Estimates, from a fitted model

For each compound: ML-estimated highest phonon frequency [cm⁻¹]; ML-estimated Debye temperature [K]; ML-estimated melting point [kelvin]; ML-estimated thermal conductivity [W/(m K)]; ML-estimated bulk modulus B [GPa]
Sm₃InSi is 249 250 1500 1.3 60
Mg2SiSe4 is 449 280 1300 1.7 51
Na2Si3 is 480 390 880 2.9 35
Li₂CeMoO₆ is 841 420 1300 2.5 90
Ba₃B₃P₅ is 1010 280 1500 3.1 39
Ba₀.₉Zn₀.₁S is 246 240 1800 1.6 48
Tb₄TiAl₃Si₇ is 414 410 1600 14 100
KZnGa₃H₁₂ is 2098 230 340 2.4 10
KSC₂ (P4/mmm, no. 123) is 1936 230 740 3.0 17
Sc₅Fe₂C₇ is 840 640 2200 8 170
NaGeSeN is 812 300 1000 3.4 50
AuScS is 334 260 1600 5.5 90
Na3BiS3 is 301 230 990 0.9 26
Tb₃FeB₇ is 829 610 2300 7.6 170
Cs₂LiYF₆ is 465 260 1100 1.1 35
Sr₄HfN₄ is 622 310 1700 2.2 79
NiZrS₃ is 379 320 1500 3.0 63
Lu₁.₉₄La₀.₀₆SO₂ (P3̄m1, no. 164) is 501 370 2400 6.7 130
KRuC₂ is 1712 260 1300 9 44
Eu₀.₆Ba₀.₄S is 217 250 2000 2.0 50
NdNb₄S₈ is 422 360 1900 2.6 100
NaScS₂O₈ is 1249 440 1100 3.1 41
K₂FeS(PO₄)₃ is 1308 410 980 2.3 44
Ag₂Al₂Se₆Te is 372 180 900 0.45 27